Machine-learning estimates for known or invented materials:

Formula	Symmetry	Case	Functional	Ionization energy [eV]
Cs2Tl4Fe2O5 (310)	C2/m	from the bulk band edges	ML-DFT-HSE06	3.73
ZnMoO4 (100)	I41/amd	from the bulk band edges	ML-DFT-r2SCAN	8.33
CaSbO3 (001)	P-1	from the bulk band edges	ML-DFT-HSE06	5.56
BaCr2(P2O7)2	P-1	(1-10) surface, from the bulk band edges	ML-r²SCAN+U	7.11
AsVO5 (010)	P212121	from the bulk band edges	ML-DFT-HSE06	10.36
Tl7Sc9O24	P-1	(010) surface, from the bulk band edges	ML-DFT-r2SCAN	6.38
CaLu2O4 (100)	Fd-3m	from the bulk band edges	ML-DFT-HSE06	5.91
Ba7SrZr7N18 (1-10)	P1	from the bulk band edges	ML-DFT-r2SCAN	2.67
Lu2Cu6GeO9 (100)	Pna21	from the bulk band edges	ML-DFT-r2SCAN	4.97
Sr2ThTe4 (011)	Pbam	from the bulk band edges	ML-DFT-HSE06	5.05
Ba3LaCuAs4 (010)	P21/c	from the bulk band edges	ML-r²SCAN+rVV10	3.09
BaCa4As6O20 (010)	P-1	from the bulk band edges	ML-DFT-r2SCAN	7.48